Values estimated by a neural network for materials that may not exist (not first-principles results):

We ran ML-r²SCAN with HSE06 band edges on a substitutional Sr impurity at the Ba site in Ba₂Y₂CdS₅O [P2₁] (at the chemical potential limit most favorable to the defect) (remark: further charges may be stable) and found that its formation energy for EF in the middle of the band gap is 0.2 eV. When glassy Y₀.₅₅P₀.₄₅O₀.₇₈N₀.₇₈ is calculated with ML-r²SCAN+rVV10 (remark: a learned potential made the glass), the energy of formation ΔEf is -2.4 eV per atom. When Ac₂ZnO₄ (actinium zinc oxide) [P4₂/ncm] (calculated at 300 K) is calculated with ML-r2SCAN meta-GGA, the κ_lat without phonon-isotope scattering is 2.6 W m⁻¹ K⁻¹. We ran ML-r2SCAN meta-GGA on Ta₁₂NbPt₂W intermetallic [P-6m2] (remark: without LO-TO splitting) and found that its highest Γ-point phonon frequency is 228 cm-1. When a film of Pb(111) on Zr-terminated CaZrO₃(010) (orthorhombic perovskite structure) is calculated with ML-r²SCAN+rVV10 (remark: this method failed a lab check), the separation work is 0.6 J m-2. When the (010) facet of HfNbO₄ (hafnium niobium oxide) [P2₁/c] is calculated with an ML model of the study of adsorption in HSE06 (starting from r²SCAN's structures), the O adsorption energy (HSE06) is -0.8 eV. When N on Te's site in Ga2TeS2 [I41md] is calculated with ML-HSE06 hybrid DFT (remark: further charges may be stable), the acceptor level (0/-) above Ev is 0.8 eV. We ran ML-r2SCAN meta-GGA on LaAl₄Si₂ (lanthanum aluminum silicide) [Pnnm] and found that its bulk modulus K is 81 GPa.